At the ML-r2SCAN+rVV10 level, the (023) surface of SrAgScTe3 (space group Cmcm) shows a VBM depth below vacuum of 4.8 eV. According to ML-r2SCAN+rVV10, monolayer HfS2 on NiSi2(110) has an unrelaxed separation energy per unit area of 0.4 J/m². According to ML-HSE06 with spin-orbit coupling where it matters, over all directions, Ti(TeO4)2 (space group Pa-3) (carriers: electrons) has an electron effective mass of 0.5 m_0. At the ML-r2SCAN level, Y0.41Si0.34Al0.25O1.67 glass (remark: a learned potential made the glass) shows a formation energy E_f of -3.4 eV/atom. According to ML-r2SCAN+rVV10, Sr0.39In0.29Si0.27Sn0.05O1.47 glass (remark: a learned potential made the glass) has a density (d) of 4.8 g/cc. At the ML-r2SCAN+U level, Cr2(AsO4)I (space group P63/mmc) shows an estimated electronic band gap of 1.4 eV. According to ML-r2SCAN, YTaO4 (space group I41/a) (remark: without LO-TO splitting) has a highest Γ-point phonon frequency of 814 1/cm. At the ML-r2SCAN, quasi-harmonic to first order level, ordered Ba0.75Sr0.25MgZr2O6 (space group Cmmm) shows an αV/3 at 300 K (r2SCAN) of 9 ppm/K. At the ML-r2SCAN level, K3Sc3HfSe8 (space group R-3m) shows an estimated electronic band gap of 1.5 eV. According to ML-DD-r2SCANH with spin-orbit coupling, NaLaIn2Cl6 (space group R3) has an estimated electronic band gap of 5.6 eV. At the ML-r2SCAN level, Vac_Mg (q = 0) in MgAlO(BO3) (space group C2/m) (under magnesium-rich conditions) shows a formation enthalpy of 9.4 eV. According to ML-r2SCAN+rVV10, La3YTi4O14 (space group R-3m) has an estimated electronic band gap of 3.3 eV. At the ML-r2SCAN+rVV10 level, Ca3BeGePtSe8 (space group I4/mmm) (temperature: 300 K) shows a monoisotopic lattice thermal conductivity of 1.2 W/(m K). According to ML-HSE06, amorphous Si46Al44Ti10 oxynitride with 10% N (remark: a learned potential made the glass) has an estimated E_gap (incl. tail states) of 3.7 eV. According to ML-r2SCAN, CdZn11W12O48 (space group C2) has an estimated electronic band gap of 3.2 eV. According to ML-r2SCAN, TiGe3N5 (space group P3m1) has a room-temperature resistivity of 41 μΩ-cm. At the ML-r2SCAN level, Ir3PtCoGa3 (space group P42/mmc) shows a bulk modulus B0 of 238 GPa. According to ML-PBEsol, the (0001) surface of TbCuSb (space group P63mc) has a surface energy γ of 1.4 J/m². At the ML-r2SCAN level, the (210) surface of Ag2BiNi3O8 (space group P4332) shows a surface energy γ of 1.0 J/m². According to ML-HSE06 + spin-orbit coupling, Al0.875Ga0.125P0.75Sb0.25/GaAs0.125P0.875 on a (110) InAs substrate (remark: this method failed a lab check) has a barrier height for electrons going from the first layer to the second layer of -0.4 eV. According to ML-r2SCAN, a solid solution of technetium in ruthenium at a temperature of 400 K has a grain boundary segregation free energy of -0.1 eV. At the ML-r2SCAN+U level, MnSeO4 (space group Pnma) shows a shear modulus G of 30 GPa. According to ML-r2SCAN, Mn5Se6 (space group C2/m) has an intraband plasma frequency of 2.4 eV. At the ML-r2SCAN level, Al0.6Si0.29Li0.11O1.54 glass (remark: a learned potential made the glass) shows a static dielectric constant of 6.9. At the ML-r2SCAN+rVV10 with HSE06 band edges level, R-3m LaCuO2(01-12) on P-4m2 HgCdTe2(112) [zincblende (110)], fit 2 shows a barrier height for holes going from the film to the substrate of -1.1 eV. According to ML-DD-RSH-CAM with spin-orbit coupling, LiSrAl2N3 (space group P63/mmc) has an estimated electronic band gap of 3.3 eV. At the ML-r2SCAN+rVV10 with HSE06 band edges level, Au(100)/ML SnO (remark: this method failed a lab check) shows a Schottky barrier Φn of 1.6 eV. According to ML-r2SCAN+rVV10 with HSE06 band edges, the hexagonal WSe2(0001)/tetragonal InGaP2(100) [zincblende (110)] heterojunction has a barrier height for holes going from the film to the substrate of 0.3 eV. At the ML-r2SCAN+U+rVV10 level, MgMnCl4 (space group P2/m) shows an estimated electronic band gap of 4.4 eV. According to ML-r2SCAN, the (10-1) surface of Ba8Bi4O17 (space group P1) has a VBM depth below vacuum of 3.5 eV. At the ML-HSE06 level, Cu2V2O7 (space group C2/c) shows an optical dielectric constant of 4.1. At the ML-HSE06 level, NH4NO3-II shows an estimated electronic band gap of 5.2 eV.